Calculated results with some random noise added

| compound | space group | case | method | remark | result |
|---|---|---|---|---|---|
| bixbyite In2O3 | - | substitutional Ge on the In sublattice diffusing with a In vacancy in the -2 charge state | approximate r2SCAN | - | migration barrier (in all three dimensions) 2.03 eV |
| 4H-SiC | P63mc | Ge-on-Si substitution paired with C at an interstitial site at nearest-neighbour distance | approximate HSE06 | - | association energy for Ge_Si(0) + C_i(-1) → Ge_Si–C_i(-1) -0.26 eV |
| monoclinic HfO2 | P21/c | Sr on Hf's site next to interstitial Cu | approximate HSE06 | - | 0/-1 level, VBM-referenced 3.34 eV |
| diamond | - | As_C-C_i pair | approximate HSE06 | - | ε(+2/+1) measured down from the conduction band edge 5.14 eV |
| zinc-blende InP | F-43m | vacancy on the In sublattice next to Si substituting for In | approximate HSE06 | Si_In–v_In can rearrange into a lower defect; v_In(0) can rearrange into a lower defect; the host may rearrange around v_In(0); v_In can rearrange into a lower defect | binding energy (positive if they attract) (between neutral defects) 1.41 eV |
| zinc-blende AlAs | - | Be at an Al site paired with a H interstitial | approximate HSE06 | - | binding energy in the neutral charge state 2.32 eV |
| HfZrO4 | Pc | Y on the Zr sublattice directly beside W on the Hf sublattice, an ordered alloy | approximate HSE06 | some electrons of W_Hf–Y_Zr(-7) may be the host's own; W_Hf–Y_Zr(-7) may not be converged; some electrons of W_Hf(-6) may be the host's own; W_Hf(-6) may not be converged; the host may rearrange around W_Hf(-6) | equilibrium binding energy at the conduction band's bottom -0.39 eV |
| ZnTe | F-43m | complex of substitutional chlorine on the tellurium sublattice and interstitial hydrogen | approximate HSE06 | - | complex binding energy, Cl_Te(+1) + H_i(-1) → Cl_Te–H_i(0) 0.89 eV |
| monoclinic ZrO2 | - | N on the O sublattice as a nearest neighbour of Hf at a site normally held by Zr | approximate HSE06 | - | +4/+2 charge-state transition energy above the VBM 0.91 eV |
| crystalline InGaZnO4, with Ga and Zn ordered in rows | - | Ga_Zn-Ga_Zn complex | approximate HSE06 | - | binding energy, neutral complex from neutral partners -0.25 eV |
| α-quartz SiO2 | P3221 | Mg on the Si site | approximate HSE06 | the host may rearrange around Mg_Si(+1); a lower state of Mg_Si(+1) may be missing; the host may rearrange around Mg_Si(0) | +1/0 thermodynamic level below the CBM 6.43 eV |
| rhombohedral LaAlO3 | - | Hf_Al-Hf_Al pair | approximate HSE06 | - | complex binding energy with E_F at mid-gap -0.51 eV |
| c-Si | - | Pt_Si-H_i pair | approximate HSE06 | - | distance of the 0/-1 level below the conduction band 0.14 eV |
| hafnon (HfSiO4) | - | Ti_Hf-V_O pair | approximate HSE06 | - | charge-neutral pair binding energy 0.83 eV |
| bixbyite Y2O3 | - | Zr_Y substitution paired with Zr in place of one Y atom | approximate HSE06 | - | binding energy at E_F = the conduction band's bottom -0.26 eV |
| orthorhombic Si2N2O | - | F on O's site next to a vacancy of O | approximate HSE06 | - | binding energy (positive if they attract) (F_O(+1) + v_O(0) → F_O–v_O(+1)) 0.4 eV |